Approximate values from a learned model for known or invented materials

P2NiO4 (space group P21/c) by ML-DFT-r2SCAN => compression modulus 39.6 GPa
TaHf2B4 (space group Immm) by ML-DFT-r2SCAN => compression modulus 254 GPa
Tl₂SeO₃ (space group P-3m1, trigonal) by ML-r²SCAN+rVV10 => compression modulus 26.3 GPa
Cu₃ZnTe₄ (space group P-43m, cubic) by ML-DFT-r2SCAN => compression modulus 56 GPa
Rb2MgZnF6 (space group P4/mmm) by ML-DFT-r2SCAN => compression modulus 77 GPa
Hf₃Pa₂TiO₇ (space group R-3m, rhombohedral) by ML-DFT-r2SCAN => compression modulus 207 GPa
NiPt₄Cu₄ (space group I4/mmm, tetragonal) by ML-DFT-r2SCAN => compression modulus 212 GPa
Cr₇F₁₈ (space group P-1, triclinic) by ML-r²SCAN+U => compression modulus 39.7 GPa
Y₃Ta₆V₂Sn₃Pt₃ (space group Cmm2, orthorhombic) by ML-DFT (LDA) => compression modulus 163 GPa
Sr₂Pd₄Ge₃Al (space group P-4m2, tetragonal) by ML-DFT-r2SCAN => compression modulus 93 GPa
LuHfAl2IrPt (space group Pnma) by ML-DFT-r2SCAN => compression modulus 151 GPa
SrHf₂AlSi (space group P4/nmm, tetragonal) by ML-DFT-r2SCAN => compression modulus 67 GPa